Machine-learning estimates, not calculations

We ran ML-predicted r²SCAN+rVV10 on the YPd3(100) [Pm-3m]/FePt(001) [P4/mmm] interface and found that its interfacial work of separation is 3.73 J/m2. We ran ML-predicted r²SCAN+rVV10 on Pm-3m LaMg(100) on Fm-3m Pt(100) and found that its interfacial work of separation is 4.78 J/m2. We ran ML-predicted r²SCAN+rVV10 on the CsS(011) [Immm]/BaAgSb(0001) [P63/mmc] interface and found that its interfacial work of separation is 0.61 J/m2. We ran ML-predicted r²SCAN+rVV10 on the V3B2(100) [P4/mbm]/SnO2(110) [P42/mnm] interface (remark: this method failed a lab check: work of separation) and found that its interfacial work of separation is 2.74 J/m2. We ran ML-predicted r²SCAN+rVV10 on the NiMnSb(111) [F-43m]/BaSnF6(11-20) [R-3] interface (remark: this method failed a lab check: work of separation) and found that its interfacial work of separation is 1.45 J/m2. When the NbAs(103) [I41md]/NbSe3(10-1) [P21/m] interface is calculated with ML-predicted r²SCAN+rVV10, the interfacial work of separation is 0.59 J/m2. We ran ML-predicted r²SCAN+rVV10 on Mg(0001) on top of rock salt-structured HfN(001) (remark: this method has passed no lab check, and failed one on pairs that react) and found that its interfacial work of separation is 1.41 J/m2. When the HfB2(10-11) [P6/mmm]/TiSi2(021) [Cmcm] interface is calculated with ML-predicted r²SCAN+rVV10, the interfacial work of separation is 3.02 J/m2. We ran ML-predicted r²SCAN+rVV10 on Cmc21 Zn2PN3(100) on Pnnm FeP2(010) and found that its interfacial work of separation is 1.3 J/m2. We ran ML-predicted r²SCAN+rVV10 on Cmcm ScGe2(010) on P-6m2 WN(0001) and found that its interfacial work of separation is 4.46 J/m2. When P63/m Si3N4(10-10) on Pnma Ca2Ge(001) is calculated with ML-predicted r²SCAN+rVV10, the interfacial work of separation is 2.79 J/m2. When the MgB2(10-10) [P6/mmm]/Nb(110) [Im-3m] interface is calculated with ML-predicted r²SCAN+rVV10, the interfacial work of separation is 5.42 J/m2. We ran ML-predicted r²SCAN+rVV10 on the Co2FeAl(111) [Fm-3m]/ScTe(10-10) [P63/mmc] interface and found that its interfacial work of separation is 2.13 J/m2. We ran ML-predicted r²SCAN+rVV10 on Ag(001) on ZrO2(210) (polar orthorhombic hafnia structure) (remark: this method failed a lab check: a work of adhesion's change between two substrates) and found that its interfacial work of separation is 0.85 J/m2. We ran ML-predicted r²SCAN+rVV10 on the ZrSi(010) [Cmcm]/Nb2Se9(001) [P-1] interface (remark: this method failed a lab check: work of separation) and found that its interfacial work of separation is 0.91 J/m2. When CoAl(110) on C(0001) (graphite structure) is calculated with ML-predicted r²SCAN+rVV10 (remark: this method failed its lab check), the interfacial work of separation is 0.31 J/m2. We ran ML-predicted r²SCAN+rVV10 on the PtTe(0001) [R-3m]/CaZn2P2(0001) [P-3m1] interface (remark: this method failed a lab check: work of separation) and found that its interfacial work of separation is 0.86 J/m2. When the Bi2O2S(110) [Pnnm]/Cu2CdGeS4(010) [Pmn21] interface is calculated with ML-predicted r²SCAN+rVV10, the interfacial work of separation is 0.47 J/m2. When the Ti5Si4(100) [P41212]/AuSn4(001) [Ccce] interface is calculated with ML-predicted r²SCAN+rVV10, the interfacial work of separation is 2.1 J/m2. When the PtGe(001) [Pnma]/Ca(100) [Fm-3m] interface is calculated with ML-predicted r²SCAN+rVV10, the interfacial work of separation is 2.3 J/m2. When the Pb2ZrTiO6(110) [I4mm] [perovskite (100)]/ZnIn2Se4(100) [I-4] interface is calculated with ML-predicted r²SCAN+rVV10, the interfacial work of separation is 0.32 J/m2. We ran ML-predicted r²SCAN+rVV10 on the V3B4(001) [Immm]/WSi2(110) [I4/mmm] interface and found that its interfacial work of separation is 4.63 J/m2. We ran ML-predicted r²SCAN+rVV10 on the Ta2N(0001) [P-31m]/Cu3Al(100) [Pmmn] interface and found that its interfacial work of separation is 4.38 J/m2. We ran ML-predicted r²SCAN+rVV10 on the Mn5Ge3(10-10) [P63/mcm]/Cr3Si(110) [Pm-3n] interface and found that its interfacial work of separation is 4.32 J/m2.